Values estimated by a neural network (not calculations)

ML-r2SCAN+rVV10 run on PbBi₂Po₂S₂ (space group No. 166), temperature: 300 finished: mean lattice thermal conductivity with one isotope of each element at 300 K by the Boltzmann equation in r2SCAN = 1.28 W/(m K)